ML estimates (not simulated directly)

With ML-HSE06 + SOC, we obtain for In0.5625Al0.0625Ga0.375As/Al0.5Ga0.5As0.75Sb0.25 on InP(001) (remark: this method failed a lab check) a valence band offset E_v(In0.5625Al0.0625Ga0.375As) − E_v(Al0.5Ga0.5As0.75Sb0.25) of -0.1 eV.
Calculations on an Al0.3125Ga0.6875As0.625Sb0.375/GaAsP (87.5% P) heterostructure, pseudomorphic on InP(001) with ML-HSE06 + SOC (remark: this method failed a lab check) yield a valence band offset E_v(Al0.3125Ga0.6875As0.625Sb0.375) − E_v(GaAs0.125P0.875) of 0.2 eV.
With ML-HSE06 + SOC, we obtain for a Cd0.3125Mg0.6875S0.625Te0.375/InGaSb (31.25% In) heterostructure, pseudomorphic on In0.625Al0.375As(110) (remark: this method failed a lab check) a valence band offset E_v(Cd0.3125Mg0.6875S0.625Te0.375) − E_v(In0.3125Ga0.6875Sb) of -1.9 eV.
With ML-HSE06 + SOC, we obtain for an In0.375Ga0.625As0.5P0.5/In0.3125Al0.6875As0.8125Sb0.1875 heterostructure, pseudomorphic on AlAs0.4375Sb0.5625(110) (remark: this method failed a lab check) a valence band offset E_v(In0.375Ga0.625As0.5P0.5) − E_v(In0.3125Al0.6875As0.8125Sb0.1875) of 0.0 eV.
Calculations on a Ge/GaAs0.0625P0.4375Sb0.5 heterostructure, pseudomorphic on GaAs(001) with ML-HSE06 + SOC (remark: this method failed a lab check) yield a valence band offset E_v(Ge) − E_v(GaAs0.0625P0.4375Sb0.5) of 0.2 eV.
With ML-HSE06 + SOC, we obtain for an Al0.25Ga0.75As0.6875P0.3125/In0.3125Al0.3125Ga0.375P heterostructure, pseudomorphic on GaAs(001) (remark: this method failed a lab check) a valence band offset E_v(Al0.25Ga0.75As0.6875P0.3125) − E_v(In0.3125Al0.3125Ga0.375P) of 0.4 eV.
Calculations on a SiGe (71.875% Ge)/MgS heterostructure, pseudomorphic on Si0.75Ge0.25(110) with ML-HSE06 + SOC (remark: this method failed a lab check) yield a valence band offset E_v(Si0.28125Ge0.71875) − E_v(MgS) of 2.5 eV.
With ML-HSE06 + SOC, we obtain for a GaAs/GaAsSb (6.25% Sb) heterostructure, pseudomorphic on AlAs0.8125Sb0.1875(001) (remark: this method failed a lab check) a valence band offset E_v(GaAs) − E_v(GaAs0.9375Sb0.0625) of -0.1 eV.
With ML-HSE06 + SOC, we obtain for a Ge/SiGe (46.875% Ge) heterostructure, pseudomorphic on Si0.5Ge0.5(001) (remark: this method failed a lab check) a valence band offset E_v(Ge) − E_v(Si0.53125Ge0.46875) of 0.5 eV.
Calculations on a Si0.53125Ge0.4375Sn0.03125/In0.4375Ga0.5625As0.3125P0.6875 heterostructure, pseudomorphic on InP(001) with ML-HSE06 + SOC (remark: this method failed a lab check) yield a valence band offset E_v(Si0.53125Ge0.4375Sn0.03125) − E_v(In0.4375Ga0.5625As0.3125P0.6875) of 0.4 eV.
Calculations on an In0.1875Al0.25Ga0.5625As/GaAs heterostructure, pseudomorphic on InP(001) with ML-HSE06 + SOC (remark: this method failed a lab check) yield a valence band offset E_v(In0.1875Al0.25Ga0.5625As) − E_v(GaAs) of -0.2 eV.
Calculations on Ge/MgS0.8125Se0.1875 on AlAs0.375P0.625(001) with ML-HSE06 + SOC (remark: this method failed a lab check) yield a valence band offset E_v(Ge) − E_v(MgS0.8125Se0.1875) of 2.5 eV.
With ML-HSE06 + SOC, we obtain for a HgZnS (56.25% Hg)/AlAsSb (18.75% Sb) heterostructure, pseudomorphic on InAs(001) (remark: this method failed a lab check) a valence band offset E_v(Hg0.5625Zn0.4375S) − E_v(AlAs0.8125Sb0.1875) of -0.6 eV.
Calculations on Ge/In0.3125Ga0.6875As on GaSb(001) with ML-HSE06 + SOC (remark: this method failed a lab check) yield a valence band offset E_v(Ge) − E_v(In0.3125Ga0.6875As) of 0.5 eV.
Calculations on a Hg0.5Cd0.5S0.625Se0.3125Te0.0625/Zn0.875Mg0.125S0.1875Se0.8125 heterostructure, pseudomorphic on InP(001) with ML-HSE06 + SOC (remark: this method failed a lab check) yield a valence band offset E_v(Hg0.5Cd0.5S0.625Se0.3125Te0.0625) − E_v(Zn0.875Mg0.125S0.1875Se0.8125) of 0.2 eV.
With ML-HSE06 + SOC, we obtain for In0.625Ga0.375As0.125P0.875/MgSe on InP(110) (remark: this method failed a lab check) a valence band offset E_v(In0.625Ga0.375As0.125P0.875) − E_v(MgSe) of 1.6 eV.
With ML-HSE06 + SOC, we obtain for Al0.875Ga0.125N/In0.1875Al0.375Ga0.4375N on In0.125Ga0.875N(0001) (remark: this method failed a lab check) a valence band offset E_v(Al0.875Ga0.125N) − E_v(In0.1875Al0.375Ga0.4375N) of -0.3 eV.
With ML-HSE06 + SOC, we obtain for an AlGaSb (25% Al)/Hg0.4375Cd0.0625Mg0.5S0.8125Se0.125Te0.0625 heterostructure, pseudomorphic on InP0.8125Sb0.1875(001) (remark: this method failed a lab check) a valence band offset E_v(Al0.25Ga0.75Sb) − E_v(Hg0.4375Cd0.0625Mg0.5S0.8125Se0.125Te0.0625) of 1.6 eV.
Calculations on Al0.625Ga0.375Sb/Al0.375Ga0.625As0.5Sb0.5 on InAs0.875P0.125(001) with ML-HSE06 + SOC (remark: this method failed a lab check) yield a valence band offset E_v(Al0.625Ga0.375Sb) − E_v(Al0.375Ga0.625As0.5Sb0.5) of 0.1 eV.
Calculations on an In0.5Al0.5As0.875P0.125/AlGaP (31.25% Al) heterostructure, pseudomorphic on InP(001) with ML-HSE06 + SOC (remark: this method failed a lab check) yield a valence band offset E_v(In0.5Al0.5As0.875P0.125) − E_v(Al0.3125Ga0.6875P) of -0.1 eV.
Calculations on an InGaAs (18.75% In)/GaAs heterostructure, pseudomorphic on Al0.125Ga0.875As(001) with ML-HSE06 + SOC (remark: this method failed a lab check) yield a valence band offset E_v(In0.1875Ga0.8125As) − E_v(GaAs) of 0.1 eV.
With ML-HSE06 + SOC, we obtain for an AlGaSb (12.5% Al)/GaAsSb (25% Sb) heterostructure, pseudomorphic on Al0.5Ga0.5P(001) (remark: this method failed a lab check) a valence band offset E_v(Al0.125Ga0.875Sb) − E_v(GaAs0.75Sb0.25) of 0.7 eV.
Calculations on an In0.9375Al0.0625As0.6875Sb0.3125/In0.4375Al0.5625As0.5625Sb0.4375 heterostructure, pseudomorphic on GaSb(001) with ML-HSE06 + SOC (remark: this method failed a lab check) yield a valence band offset E_v(In0.9375Al0.0625As0.6875Sb0.3125) − E_v(In0.4375Al0.5625As0.5625Sb0.4375) of 0.2 eV.
With ML-HSE06 + SOC, we obtain for an In0.75Al0.1875Ga0.0625As/InAs heterostructure, pseudomorphic on GaSb(001) (remark: this method failed a lab check) a valence band offset E_v(In0.75Al0.1875Ga0.0625As) − E_v(InAs) of 0.0 eV.
Calculations on a SiSn (6.25% Sn)/SiGe (62.5% Ge) heterostructure, pseudomorphic on InP(001) with ML-HSE06 + SOC (remark: this method failed a lab check) yield a valence band offset E_v(Si0.9375Sn0.0625) − E_v(Si0.375Ge0.625) of -0.2 eV.
With ML-HSE06 + SOC, we obtain for an In0.1875Al0.25Ga0.5625As/InAlAs (43.75% In) heterostructure, pseudomorphic on GaAs(001) (remark: this method failed a lab check) a valence band offset E_v(In0.1875Al0.25Ga0.5625As) − E_v(In0.4375Al0.5625As) of 0.1 eV.
With ML-HSE06 + SOC, we obtain for an AlSb/AlGaSb (25% Al) heterostructure, pseudomorphic on In0.125Al0.875Sb(001) (remark: this method failed a lab check) a valence band offset E_v(AlSb) − E_v(Al0.25Ga0.75Sb) of -0.4 eV.
Calculations on an InAlAs (56.25% In)/In0.1875Ga0.8125As0.625P0.375 heterostructure, pseudomorphic on GaAs(001) with ML-HSE06 + SOC (remark: this method failed a lab check) yield a valence band offset E_v(In0.5625Al0.4375As) − E_v(In0.1875Ga0.8125As0.625P0.375) of 0.1 eV.
Calculations on Si0.8125Ge0.1875/GaAs on GaAs(001) with ML-HSE06 + SOC (remark: this method failed a lab check) yield a valence band offset E_v(Si0.8125Ge0.1875) − E_v(GaAs) of 0.0 eV.
Calculations on AlP/Al0.375Ga0.625As0.5625P0.4375 on GaAs0.5625P0.4375(001) with ML-HSE06 + SOC (remark: this method failed a lab check) yield a valence band offset E_v(AlP) − E_v(Al0.375Ga0.625As0.5625P0.4375) of -0.6 eV.
Calculations on a GeSn (12.5% Sn)/Hg0.0625Mg0.9375S0.5625Se0.4375 heterostructure, pseudomorphic on InP(001) with ML-HSE06 + SOC (remark: this method failed a lab check) yield a valence band offset E_v(Ge0.875Sn0.125) − E_v(Hg0.0625Mg0.9375S0.5625Se0.4375) of 2.3 eV.
Calculations on a GaAs/GaAlSb (56.25% Ga) heterostructure, pseudomorphic on In0.25Al0.75As(001) with ML-HSE06 + SOC (remark: this method failed a lab check) yield a valence band offset E_v(GaAs) − E_v(Ga0.5625Al0.4375Sb) of -0.7 eV.